Surrogate-model predictions

When a film of tetragonal copper dialuminide (101) on orthorhombic barium zinc oxysulfide (010) is calculated with ML-predicted r²SCAN+rVV10 (remark: this method failed a lab check: work of separation), the interfacial work of separation is 0.7 J/m².

When P63/mmc Hf3Al3C5(0001) on P63/mmc BaNiO3(10-10) is calculated with ML-predicted r²SCAN+rVV10 (remark: this method failed a lab check: work of separation), the interfacial work of separation is 2.9 J/m².

When a film of cubic Ba₃SnO(110) on cubic aluminum arsenide (100) is calculated with ML-predicted r²SCAN+rVV10 (remark: this method failed a lab check: work of separation), the interfacial work of separation is 1.3 J/m².

We ran ML-predicted r²SCAN+rVV10 on a film of cubic lanthanum aluminate (100) on orthorhombic La₃TaO₇(100) and found that its interfacial work of separation is 2.5 J/m².

We ran ML-predicted r²SCAN+rVV10 on a film of bcc niobium(110) on tetragonal barium titanate (210) (remark: this method failed a lab check: work of separation) and found that its interfacial work of separation is 2.3 J/m².

When yttrium(0001) on dimolybdenum nitride (001) (anti-anatase structure) is calculated with ML-predicted r²SCAN+rVV10 (remark: this method has passed no lab check, and failed one on pairs that react), the interfacial work of separation is 3.2 J/m².

We ran ML-predicted r²SCAN+rVV10 on a film of fcc rhodium(100) on orthorhombic PtGeSe(010) (remark: this method failed a lab check: work of separation) and found that its interfacial work of separation is 2.6 J/m².

When a film of tetragonal dititanium nitride (210) on tetragonal TiAlN₂(001) [rock salt (100)] is calculated with ML-predicted r²SCAN+rVV10, the interfacial work of separation is 3.4 J/m².

When Fm-3m ScS(100) on C2/c Li3TaO4(001) is calculated with ML-predicted r²SCAN+rVV10 (remark: this method failed a lab check: work of separation), the interfacial work of separation is 0.9 J/m².

When a film of hexagonal niobium gallium carbide (0001) on rhombohedral HgIn(112̄0) is calculated with ML-predicted r²SCAN+rVV10, the interfacial work of separation is 2.9 J/m².

We ran ML-predicted r²SCAN+rVV10 on a film of tetragonal Ta₅Ge₃(110) on orthorhombic Ru₂Si(010) and found that its interfacial work of separation is 4.9 J/m².

We ran ML-predicted r²SCAN+rVV10 on a film of orthorhombic Ta₅B₆(010) on cubic MgPd(111) and found that its interfacial work of separation is 3.8 J/m².

We ran ML-predicted r²SCAN+rVV10 on a film of orthorhombic silver thiophosphate (100) on cubic indium antimonide (100) and found that its interfacial work of separation is 0.9 J/m².

We ran ML-predicted r²SCAN+rVV10 on Pm-3m LuMg(110) on P-3m1 Ta2C(10-10) and found that its interfacial work of separation is 4.2 J/m².

We ran ML-predicted r²SCAN+rVV10 on a film of cubic ruthenium aluminide (110) on tetragonal pentatungsten trisilicide (110) and found that its interfacial work of separation is 4.7 J/m².

When a film of loellingite iron diarsenide (101) on defect chalcopyrite zinc indium selenide (100) is calculated with ML-predicted r²SCAN+rVV10, the interfacial work of separation is 0.8 J/m².

We ran ML-predicted r²SCAN+rVV10 on a film of cubic YPd₃(100) on cubic scandium nitride (100) (remark: this method failed a lab check: work of separation) and found that its interfacial work of separation is 2 J/m².

When a film of pyrochlore bismuth iridate (110) on rock-salt potassium iodide (110) is calculated with ML-predicted r²SCAN+rVV10 (remark: this method failed a lab check: work of separation), the interfacial work of separation is 0.7 J/m².

We ran ML-predicted r²SCAN+rVV10 on a film of cubic gallium phosphide (110) on cubic Ca₃SnO(110) and found that its interfacial work of separation is 1 J/m².

When a film of hexagonal cobalt(0001) on cubic indium phosphide (111)B is calculated with ML-predicted r²SCAN+rVV10 (remark: this method failed a lab check: work of separation), the interfacial work of separation is 2.7 J/m².

When a film of B2 VTc(111) on titanium disilicide (010) (Fddd) is calculated with ML-predicted r²SCAN+rVV10, the interfacial work of separation is 4.8 J/m².

When a film of D03 triiron aluminide (100) on α-NdB₃O₆(101̄) is calculated with ML-predicted r²SCAN+rVV10 (remark: this method failed a lab check: work of separation), the interfacial work of separation is 1.1 J/m².

When Pmc21 AlGaN2(100) [wurtzite (11-20)] on R-3c IrF3(01-12) is calculated with ML-predicted r²SCAN+rVV10, the interfacial work of separation is 2.6 J/m².

We ran ML-predicted r²SCAN+rVV10 on a film of monoclinic bismuth vanadate (010) on silica(110) (I4̄2d) and found that its interfacial work of separation is 2.2 J/m².